Machine-learning estimates, not calculations

{"formula": "TiAl(001) (P4/mmm)/RbHoS2(0001) (R-3m) junction", "xc": "ML-estimated r²SCAN+rVV10", "remark": "this method failed a lab check: work of separation", "interfacial work of separation [J/m^2]": 0.36}
{"formula": "P4/nmm PaAs2(001) on Pnma CaSnO3(010)", "xc": "ML-estimated r²SCAN+rVV10", "remark": "this method failed a lab check: work of separation", "interfacial work of separation [J/m^2]": 2.2}
{"formula": "LaAlO3(11-20) (R-3c)/SrS(100) (Fm-3m) junction", "xc": "ML-estimated r²SCAN+rVV10", "interfacial work of separation [J/m^2]": 0.62}
{"formula": "Rh(111) (Fm-3m)/RbCl(100) (Fm-3m) junction", "xc": "ML-estimated r²SCAN+rVV10", "remark": "this method failed a lab check: work of separation", "interfacial work of separation [J/m^2]": 0.47}
{"formula": "TaIr3(100) (Pm-3m)/Ba3P4(110) (Fdd2) junction", "xc": "ML-estimated r²SCAN+rVV10", "remark": "this method failed a lab check: work of separation", "interfacial work of separation [J/m^2]": 2.7}
{"formula": "Co2MnSi(110) (Fm-3m)/WC(10-10) (P-6m2) junction", "xc": "ML-estimated r²SCAN+rVV10", "interfacial work of separation [J/m^2]": 4.34}
{"formula": "Fm-3m NiSi2(111) on Fm-3m HfC(100)", "xc": "ML-estimated r²SCAN+rVV10", "interfacial work of separation [J/m^2]": 2.44}
{"formula": "P-6m2 WN(10-10) on Fd-3m NdPt2(111)", "xc": "ML-estimated r²SCAN+rVV10", "interfacial work of separation [J/m^2]": 2.4}
{"formula": "ThIr5(0001) (P6/mmm)/ZnTiO3(0001) (R-3) junction", "xc": "ML-estimated r²SCAN+rVV10", "remark": "this method failed a lab check: work of separation", "interfacial work of separation [J/m^2]": 2.39}
{"formula": "Pt2Si(101) (I4/mmm)/Bi2S3(100) (Pnma) junction", "xc": "ML-estimated r²SCAN+rVV10", "remark": "this method failed a lab check: work of separation", "interfacial work of separation [J/m^2]": 0.78}
{"formula": "WC(10-11) (P-6m2)/SrGa4(101) (I4/mmm) junction", "xc": "ML-estimated r²SCAN+rVV10", "interfacial work of separation [J/m^2]": 2.89}
{"formula": "MoC(10-10) (P-6m2)/InP(111)A (F-43m) junction", "xc": "ML-estimated r²SCAN+rVV10", "remark": "this method failed a lab check: work of separation", "interfacial work of separation [J/m^2]": 1.92}
{"formula": "LuS(100) (Fm-3m)/CuAlSe2(110) (I-42d) junction", "xc": "ML-estimated r²SCAN+rVV10", "remark": "this method failed a lab check: work of separation", "interfacial work of separation [J/m^2]": 0.95}
{"formula": "Nb2Se(100) (C2/m)/Sm2O2S(0001) (P-3m1) junction", "xc": "ML-estimated r²SCAN+rVV10", "remark": "this method failed a lab check: work of separation", "interfacial work of separation [J/m^2]": 1.52}
{"formula": "NiAl(110) bonded to Nb-terminated NbB2(0001) (aluminium diboride type)", "xc": "ML-estimated r²SCAN+rVV10", "remark": "this method has passed no lab check, and failed one on pairs that react", "interfacial work of separation [J/m^2]": 4.45}
{"formula": "Imm2 Cu2GeTe3(010) on I4/mmm HfH2(101)", "xc": "ML-estimated r²SCAN+rVV10", "interfacial work of separation [J/m^2]": 1.28}
{"formula": "Sr(111) bonded to VC(001) (rock salt type)", "xc": "ML-estimated r²SCAN+rVV10", "remark": "this method has passed no lab check, and failed one on pairs that react", "interfacial work of separation [J/m^2]": 1.65}
{"formula": "Ta2Se(001) (P4/nmm)/Zr(0001) (P63/mmc) junction", "xc": "ML-estimated r²SCAN+rVV10", "interfacial work of separation [J/m^2]": 1.95}
{"formula": "AlP(100) (F-43m)/CdSe(100) (F-43m) junction", "xc": "ML-estimated r²SCAN+rVV10", "interfacial work of separation [J/m^2]": 1.06}
{"formula": "Ag2F(10-10) (P-3m1)/MoO2(101) (P42/mnm) junction", "xc": "ML-estimated r²SCAN+rVV10", "interfacial work of separation [J/m^2]": 1.73}
{"formula": "P6/mmm HfB2(10-11) on Pnma IrSi(101)", "xc": "ML-estimated r²SCAN+rVV10", "interfacial work of separation [J/m^2]": 3.74}
{"formula": "CuAu(101) (P4/mmm)/Hf2Si(001) (I4/mcm) junction", "xc": "ML-estimated r²SCAN+rVV10", "interfacial work of separation [J/m^2]": 3.74}
{"formula": "Bi4Se3(0001) (R-3m)/Nb2GaC(0001) (P63/mmc) junction", "xc": "ML-estimated r²SCAN+rVV10", "interfacial work of separation [J/m^2]": 3.03}
{"formula": "TaS2(0001) (P63/mmc)/WC(10-11) (P-6m2) junction", "xc": "ML-estimated r²SCAN+rVV10", "interfacial work of separation [J/m^2]": 2.08}